Approximate values from a learned model for real and hypothetical materials:

Compound  Symmetry  System  Method  Remark  Result
film of TiSi2 (111) [Fddd] on GaN (10-10) [P6_3mc]  -  -  ML-r2SCAN+rVV10 with HSE06 band edges  this method failed a lab check  Schottky barrier to the conduction band 0.86 eV
LiAlPa2Nb2O12  Cmm2  (100) surface  ML-RPBE  -  DFT (RPBE) adsorption energy for Cl* 0.38 eV